Estimated by a model fitted to DFT

ML-predicted r²SCAN+rVV10 run on cubic ZrMo₂ (100)/cubic LaMg (110) junction finished: work of separation = 2.71 J/m²
ML-predicted r²SCAN+rVV10 run on monoclinic ZrS₃ (001)/rhombohedral Sb₂Te₂Se (0001) junction finished: work of separation = 0.29 J/m²